Machine-learning estimates, not calculations

crystal & case & theory & remark & result \\
\hline
alpha-Al2O3 & Si on Al's site next to interstitial N & ML-estimated HSE06 & shallow levels aren't counted & transition level above valence band (+3/+2) 1.04 eV \\
ferroelectric orthorhombic HfO2 & nearest-neighbour configuration of one La atom in place of a host Hf atom and an extra O atom between lattice sites & ML-predicted HSE06 & shallow levels aren't counted & location of ε(+1/-1) above the valence band edge 1.2 eV \\